{"compound": "monoclinic ScC6N9", "space_group": "No. 13", "method": "ML-r2SCAN meta-GGA", "m_h* [m₀]": 5.2}
{"compound": "Mg2GeTe2Se2", "space_group": "C2", "method": "ML-r2SCAN+rVV10", "m_h* [m₀]": 0.72}
{"compound": "BaNaInSi2P4", "space_group": "R3m", "method": "ML-r2SCAN+rVV10", "m_h* [m₀]": 0.65}
{"compound": "tetragonal ZnC4N6", "space_group": "No. 136", "method": "ML-r2SCAN meta-GGA", "m_h* [m₀]": 6.1}
{"compound": "hexagonal Hf3MoN6", "space_group": "No. 189", "method": "ML-r2SCAN meta-GGA", "m_h* [m₀]": 0.92}
{"compound": "monoclinic TiCrNi2Hg2OF12", "space_group": "No. 15", "method": "ML-r2SCAN+U", "m_h* [m₀]": 8.0}
{"compound": "orthorhombic Ge2Sb2Se7", "space_group": "No. 59", "method": "ML-r2SCAN+rVV10", "m_h* [m₀]": 1.09}
{"compound": "tetragonal Ba4SbPO", "space_group": "No. 107", "method": "ML-r2SCAN+rVV10", "m_h* [m₀]": 0.39}
{"compound": "monoclinic Cs2Ca7Mn7I4O25", "space_group": "No. 15", "method": "ML-r2SCAN+U", "m_h* [m₀]": 8.8}
{"compound": "trigonal Fr2Sc2Sb2O7", "space_group": "No. 164", "method": "ML-r2SCAN meta-GGA", "m_h* [m₀]": 5.6}
{"compound": "KMg7Ga6Si3P15", "space_group": "I-4", "method": "ML-r2SCAN meta-GGA", "m_h* [m₀]": 1.10}
{"compound": "triclinic C8H5CuN2O2", "space_group": "No. 2", "method": "ML-r2SCAN+rVV10", "m_h* [m₀]": 7.8}